Estimates, from a fitted model

# ML-estimated microhardness [HV]; ML-estimated bulk modulus [GPa]; ML-estimated Young's modulus [gigapascals]; ML-estimated volume per atom [Å³]; ML-estimated melting point [K]
GdSnRu2C 479 150 159 16.56 1800
CuPd3S7 329 71 68 18.16 960
Ce2VNi2 337 70 64 19.36 1000
B4Ru2Mo 1493 300 418 9.50 2100
Ba0.97Mg0.03ZrCuS3 308 56 82 21.9 1500
AlZrW 958 160 214 17.81 2100
Al0.37Zr0.63C 1661 200 337 12.36 2600
TaGaSe4 252 33 49.9 24.1 1300
TbB2Os2 1175 210 203 14.23 2300
Ta0.93V0.07C 3112 340 513 10.94 3700
Si2Rh 915 180 135 14.69 1600
Fe0.64Co0.36B 1488 250 348 8.11 1700
Ti1.08Cr3.92Ta0.9Ni0.1 1009 210 237 13.79 1900
Ta0.1Ti0.9Au 367 160 159 16.85 1700
Ni0.34Al0.06Fe0.4Cr0.2 188 150 196 11.88 1400
CdS0.04Se0.96 87 53 42.9 27.9 1500